Estimates for ideal, clean interfaces

Calculations on BaO(100) covered by CdO(100) with ML-r2SCAN+rVV10 yield a work of separation of 0.93 J m⁻². Calculations on I-42m Cu2ZnGeS4(110) on Fd-3m Ca2Ta2O7(110) with ML-r2SCAN+rVV10 yield a work of separation of 0.62 J m⁻².